Surrogate-model predictions

## P4/mmm FePt(001) grown on P2$_1$/c Pd$_7$Se$_2$(001)
ML-estimated r²SCAN+rVV10 results
work of separation (WoS): 3.72 J/m²

## R-3m NaHoS2(10-14) on P212121 BaGeO3(001)
ML-estimated r²SCAN+rVV10 results
work of separation (WoS): 0.64 J/m²